Crystal  Functional  Remark  Result
GaN covered by amorphous Al<sub>0.7</sub>Sn<sub>0.3</sub>O<sub>1.65</sub>  ML-r²SCAN with hybrid band edges  a learned potential made the glass; this method failed a lab check  conduction-edge offset (Al<sub>0.7</sub>Sn<sub>0.3</sub>O<sub>1.65</sub> minus GaN) 0.44 eV
GaN covered by amorphous Al<sub>0.5</sub>Ca<sub>0.5</sub>O<sub>1.71</sub>N<sub>0.19</sub>  ML-r²SCAN with hybrid band edges  a learned potential made the glass; this method failed a lab check  conduction-edge offset (Al<sub>0.5</sub>Ca<sub>0.5</sub>O<sub>1.71</sub>N<sub>0.19</sub> minus GaN) 2.13 eV
amorphous Ta0.6Ca0.4O1.16N0.29 on InAlAs2  ML-r²SCAN with hybrid band edges  a learned potential made the glass; this method failed a lab check  conduction-edge offset (Ta<sub>0.6</sub>Ca<sub>0.4</sub>O<sub>1.16</sub>N<sub>0.29</sub> minus InAlAs<sub>2</sub>) 1.33 eV
monolayer MoTe<sub>2</sub> covered by amorphous Be<sub>2</sub>Y<sub>2</sub>O<sub>5</sub>  ML-r²SCAN with hybrid band edges  a learned potential made the glass; this method failed a lab check  conduction-edge offset (Be<sub>2</sub>Y<sub>2</sub>O<sub>5</sub> minus MoTe<sub>2</sub>) 3.06 eV
monolayer MoSe<sub>2</sub> covered by amorphous La<sub>0.8</sub>P<sub>0.2</sub>O<sub>1.5</sub>  ML-r²SCAN with hybrid band edges  a learned potential made the glass; this method failed a lab check  conduction-edge offset (La<sub>0.8</sub>P<sub>0.2</sub>O<sub>1.5</sub> minus MoSe<sub>2</sub>) 3.45 eV
monolayer WS<sub>2</sub> covered by amorphous Si<sub>0.7</sub>Al<sub>0.3</sub>O<sub>1.85</sub>  ML-r²SCAN with hybrid band edges  a learned potential made the glass; this method failed a lab check  conduction-edge offset (Si<sub>0.7</sub>Al<sub>0.3</sub>O<sub>1.85</sub> minus WS<sub>2</sub>) 2.46 eV
Ge covered by amorphous La<sub>2</sub>O<sub>3</sub>  ML-r²SCAN with hybrid band edges  a learned potential made the glass; this method failed a lab check  conduction-edge offset (La<sub>2</sub>O<sub>3</sub> minus Ge) 2.72 eV
Ge covered by amorphous Ba<sub>0.9</sub>Zr<sub>0.1</sub>O<sub>1.1</sub>  ML-r²SCAN with hybrid band edges  a learned potential made the glass; this method failed a lab check  conduction-edge offset (Ba<sub>0.9</sub>Zr<sub>0.1</sub>O<sub>1.1</sub> minus Ge) 1.80 eV
amorphous Hf0.8Mg0.2O1.8 on Si3Ge  ML-r²SCAN with hybrid band edges  a learned potential made the glass; this method failed a lab check  conduction-edge offset (Hf<sub>0.8</sub>Mg<sub>0.2</sub>O<sub>1.8</sub> minus Si<sub>3</sub>Ge) 1.95 eV
Si covered by amorphous Tb<sub>0.7</sub>Ta<sub>0.3</sub>O<sub>1.1</sub>N<sub>0.47</sub>  ML-r²SCAN with hybrid band edges  a learned potential made the glass; this method failed a lab check; 4f levels left out  conduction-edge offset (Tb<sub>0.7</sub>Ta<sub>0.3</sub>O<sub>1.1</sub>N<sub>0.47</sub> minus Si) 1.15 eV
GaN covered by amorphous Tm<sub>0.9</sub>Zr<sub>0.1</sub>O<sub>1.9</sub>  ML-r²SCAN with hybrid band edges  a learned potential made the glass; this method failed a lab check; 4f levels left out  conduction-edge offset (Tm<sub>0.9</sub>Zr<sub>0.1</sub>O<sub>1.9</sub> minus GaN) 1.63 eV
monolayer WSe<sub>2</sub> covered by amorphous Sc<sub>2</sub>Ti<sub>2</sub>O<sub>7</sub>  ML-r²SCAN with hybrid band edges  a learned potential made the glass; this method failed a lab check  conduction-edge offset (Sc<sub>2</sub>Ti<sub>2</sub>O<sub>7</sub> minus WSe<sub>2</sub>) 0.50 eV
Ge covered by amorphous SiSnO<sub>4</sub>  ML-r²SCAN with hybrid band edges  a learned potential made the glass; this method failed a lab check  conduction-edge offset (SiSnO<sub>4</sub> minus Ge) 0.94 eV
InGaSb<sub>2</sub> covered by amorphous Ti<sub>0.3</sub>Hf<sub>0.7</sub>O<sub>2</sub>  ML-r²SCAN with hybrid band edges  a learned potential made the glass; this method failed a lab check  conduction-edge offset (Hf<sub>0.7</sub>Ti<sub>0.3</sub>O<sub>2</sub> minus InGaSb<sub>2</sub>) 2.24 eV
GaN covered by amorphous Tb<sub>0.9</sub>Al<sub>0.1</sub>O<sub>1.5</sub>  ML-r²SCAN with hybrid band edges  a learned potential made the glass; this method failed a lab check; 4f levels left out  conduction-edge offset (Tb<sub>0.9</sub>Al<sub>0.1</sub>O<sub>1.5</sub> minus GaN) 1.40 eV
amorphous Hf0.7Ho0.3O1.85 on SiGe  ML-r²SCAN with hybrid band edges  a learned potential made the glass; this method failed a lab check; 4f levels left out  conduction-edge offset (Hf<sub>0.7</sub>Ho<sub>0.3</sub>O<sub>1.85</sub> minus SiGe) 2.12 eV